Surrogate-model predictions

monoclinic ZrO2 in P2_1/c, no. 14, Zn substituting for Zr neighboring interstitial Na | surrogate HSE (remark: shallow levels aren't counted) | transition level ε(+1/+2) measured down from the CBM: 4.93 eV
hexagonal BN, Cu substituting for B neighboring F substituting for N | ML-predicted HSE (remark: shallow levels aren't counted) | transition level ε(-1/0) measured from the VBM: 3.22 eV
BAs in F-43m, no. 216, vacancy-assisted diffusion of substitutional Zr on B sites, zinc-blende, charge state -4 | ML-estimated HSE | migration barrier: 3.91 eV
Cu2O in Pn-3m, Lu on Cu's site next to Zn on Cu's site | estimated HSE (remark: shallow levels aren't counted) | transition level ε(+1/+2) measured from the VBM: 0.85 eV
GaSb, Ga-on-Sb antisite defect neighboring Hf substituting for Ga | ML-HSE | pairing energy for n-type limit, EF = Ec (positive means attraction): 0.77 eV
α-quartz SiO2 in P3221, interstitial Li next to interstitial Li | estimated HSE (remark: shallow levels aren't counted) | transition level ε(0/+2) measured from the VBM: 4.97 eV
Si, interstitial Be neighboring interstitial Co | estimated HSE | pairing energy for Be_i^{0} + Co_i^{+1} → (Be_i-Co_i)^{+1} (positive means attraction): 0.59 eV
monoclinic Ga2O3, Cl substituting for O neighboring interstitial Cr | estimated HSE (remark: shallow levels aren't counted) | transition level ε(+1/+2) measured from the VBM: 3.28 eV
wurtzite AlN in P63mc, Ba on Al's site next to interstitial N | estimated HSE | pairing energy for neutral defects (positive means attraction): 2.04 eV
beta-Si3N4, As substituting for N neighboring Fe substituting for Si | ML-estimated HSE | pairing energy for As_N^{0} + Fe_Si^{-1} → (As_N-Fe_Si)^{-1} (positive means attraction): 0.51 eV
zircon-type HfSiO4, P substituting for Hf neighboring interstitial F | ML-estimated HSE | pairing energy for P_Hf^{+1} + F_i^{+1} → (P_Hf-F_i)^{+2} (positive means attraction): 0.45 eV
HfO2 in Pca21, P on Hf's site next to W on Hf's site | ML-predicted HSE | pairing energy for P_Hf^{+1} + W_Hf^{+2} → (P_Hf-W_Hf)^{+3} (positive means attraction): 0.49 eV
4H-SiC in P63mc, Mg on C's site next to Se on Si's site | ML-HSE | pairing energy for Mg_C^{-2} + Se_Si^{0} → (Mg_C-Se_Si)^{-2} (positive means attraction): 1.64 eV
α-quartz GeO2 in P3_121, no. 152, Si substituting for Ge neighboring Te substituting for O | surrogate HSE (remark: shallow levels aren't counted) | transition level ε(+1/+2) measured from the VBM: 1.34 eV
alpha-Al2O3, Ga substituting for Al neighboring Se substituting for O | ML-HSE (remark: shallow levels aren't counted) | transition level ε(+1/+2) measured from the VBM: 1.36 eV
AlAs, F substituting for As neighboring interstitial Fe | ML-predicted HSE (remark: shallow levels aren't counted) | transition level ε(+1/+2) measured from the VBM: 0.71 eV